Estimated by a model fitted to DFT

Compound	Method	Remark	Work of separation (WoS) [J/m^2]
TiIr₃(100) [Pm-3m]/KBr(110) [Fm-3m]	surrogate r2SCAN+rVV10	this method failed a lab check: work of separation	0.64